Surrogate-model predictions

## Fm-3m RbF (100) with a R-3 Pd20Te7 (01-12) overlayer
ML-predicted r²SCAN+rVV10 results
remark: this method failed a lab check: work of separation
work of separation: 0.4 J/m²

## P42/mnm ZnF2 (110) with a Pm-3m MgAg (100) overlayer
ML-predicted r²SCAN+rVV10 results
remark: this method failed a lab check: work of separation
work of separation: 1.3 J/m²

## Pt(111) on Ta-ended TaB2(0001) (aluminium diboride structure)
ML-predicted r²SCAN+rVV10 results
remark: this method has passed no lab check, and failed one on pairs that react
work of separation: 6 J/m²

## I4/m Ti4O5(100) on Im-3m Mo(110)
ML-predicted r²SCAN+rVV10 results
work of separation: 3.5 J/m²